Estimated by a model fitted to DFT

* film of L12 TmIn3(100) on tetragonal ZrSiSe(001): estimated r2SCAN+rVV10 work of separation 0.95 J m⁻²
* Fm-3m Pd(110) on Pm-3m ThTe(110): estimated r2SCAN+rVV10 work of separation 4.38 J m⁻²
* Re(0001) coating on rutile-structured GeO2(100): estimated r2SCAN+rVV10 (remark: this method failed a lab check: a work of adhesion's change between two substrates) work of separation 1.71 J m⁻²
* Ru(0001) on Ta-ended Ta2B(001) (CuAl2 structure): estimated r2SCAN+rVV10 (remark: this method has passed no lab check, and failed one on pairs that react) work of separation 5.88 J m⁻²
* Ir(111) coating on MgTiO3(10−14): estimated r2SCAN+rVV10 (remark: this method failed a lab check: a work of adhesion's change between two substrates) work of separation 1.24 J m⁻²
* film of orthorhombic ZrSi(111) on cubic YSe(100): estimated r2SCAN+rVV10 work of separation 1.43 J m⁻²
* film of hexagonal PbI2(0001) on rhombohedral BaTiO3(11-20): estimated r2SCAN+rVV10 work of separation 0.29 J m⁻²
* Pnma SrHfO3(010) on I-4 InPS4(100): estimated r2SCAN+rVV10 work of separation 0.39 J m⁻²
* P42/mnm Ti2N(210) on Pm-3m ErMg(110): estimated r2SCAN+rVV10 work of separation 2.69 J m⁻²
* Mo(110) coating on WO3(−101): estimated r2SCAN+rVV10 (remark: this method failed a lab check: a work of adhesion's change between two substrates) work of separation 1.37 J m⁻²
* Cmcm ScGe(001) on Pm-3m TiRe(100): estimated r2SCAN+rVV10 work of separation 3.79 J m⁻²
* Al(001) coating on TiB(101): estimated r2SCAN+rVV10 (remark: this method has passed no lab check, and failed one on pairs that react) work of separation 3.31 J m⁻²
* Ce(111) coating on MoSi-terminated Mo3Si(001): estimated r2SCAN+rVV10 (remark: this method has passed no lab check, and failed one on pairs that react) work of separation 3.18 J m⁻²
* film of tetragonal Ir3Si(001) on CuAu-type NbIr(110): estimated r2SCAN+rVV10 work of separation 5.83 J m⁻²
* P63/mmc Re(0001) on P42/mnm SnO2(101): estimated r2SCAN+rVV10 (remark: this method failed a lab check: work of separation) work of separation 3.18 J m⁻²
* film of cubic YMg(100) on tetragonal Ta2Se(001): estimated r2SCAN+rVV10 work of separation 1.68 J m⁻²